Machine-learning estimates, not calculations

F-43m NiMnSb(100) on Fd-3m LaNi2(100) / ML-predicted r2SCAN+rVV10 / work of separation: 2.99 J m-2
Fm-3m AgBr(111) on P-3m1 TiS2(0001) / ML-predicted r2SCAN+rVV10 / work of separation: 0.51 J m-2
Cmcm FeAl6(001) on Fm-3m CoSi2(111) / ML-predicted r2SCAN+rVV10 / work of separation: 2.82 J m-2
P4/mbm Nb3B2(110) on I41/amd Mo2N(001) / ML-predicted r2SCAN+rVV10 / work of separation: 4.17 J m-2
P63/mmc V2AlC(0001) on I4/mmm Ba2ZrS4(001) / ML-predicted r2SCAN+rVV10 (remark: this method failed a lab check: work of separation) / work of separation: 1.97 J m-2
Pm-3m ZrRh3(111) on Pm-3m VIr3(111) / ML-predicted r2SCAN+rVV10 / work of separation: 5.9 J m-2
P-6m2 ZrTe(11-20) on Fm-3m Rh(111) / ML-predicted r2SCAN+rVV10 / work of separation: 2.99 J m-2
Fm-3m TiN(100) on Cmcm ScSi(010) / ML-predicted r2SCAN+rVV10 / work of separation: 1.51 J m-2
Fm-3m K2PdCl6(111) on P63mc ZnO(0001)B / ML-predicted r2SCAN+rVV10 / work of separation: 1.23 J m-2
P42/mnm MoO2(101) on P63/mmc Ti3AlC2(0001) / ML-predicted r2SCAN+rVV10 / work of separation: 4.35 J m-2
Fd-3m NdPt2(110) on Pnma GdGaO3(001) / ML-predicted r2SCAN+rVV10 (remark: this method failed a lab check: work of separation) / work of separation: 2.11 J m-2
I4/mmm BaO2(001) on Immm Li2PdO2(001) / ML-predicted r2SCAN+rVV10 / work of separation: 0.91 J m-2
Pbam Bi2Al4O9(010) on Cmc21 ZrGeTe4(010) / ML-predicted r2SCAN+rVV10 / work of separation: 0.2 J m-2
P63/mmc MnBi(10-10) on P63/mmc Na3As(0001) / ML-predicted r2SCAN+rVV10 (remark: this method failed a lab check: work of separation) / work of separation: 0.52 J m-2
P-3m1 Tm2O2S(0001) on P-3m1 CaMg2N2(0001) / ML-predicted r2SCAN+rVV10 / work of separation: 1.91 J m-2
P42/mnm V8N(110) on Pm-3m TiRe(100) / ML-predicted r2SCAN+rVV10 / work of separation: 7.1 J m-2
P63/mmc Os(10-10) on Pm-3m CsPbBr3(110) / ML-predicted r2SCAN+rVV10 (remark: this method failed a lab check: work of separation) / work of separation: 0.99 J m-2
P6/mmm YGa2(0001) on I4/mmm NbGa3(112) / ML-predicted r2SCAN+rVV10 / work of separation: 2.63 J m-2
Pm-3n Nb3Au(110) on Immm V3B4(001) / ML-predicted r2SCAN+rVV10 / work of separation: 5.16 J m-2
Pnma NiGe(011) on Pnma Cr3C(010) / ML-predicted r2SCAN+rVV10 / work of separation: 3.97 J m-2
P63/mmc Tc(0001) on Pm-3m LaMg(111) / ML-predicted r2SCAN+rVV10 / work of separation: 2.95 J m-2
Pt(111) on an YAlO3(100) substrate / ML-predicted r2SCAN+rVV10 (remark: this method failed a lab check: a work of adhesion's change between two substrates) / work of separation: 1.41 J m-2
Ti(0001) on Nb2O5(100) (B-type pentoxide structure) / ML-predicted r2SCAN+rVV10 (remark: this method failed a lab check: a work of adhesion's change between two substrates) / work of separation: 4.3 J m-2
Pm-3m HfIr3(111) on P-3m1 HfSe2(0001) / ML-predicted r2SCAN+rVV10 (remark: this method failed a lab check: work of separation) / work of separation: 1.38 J m-2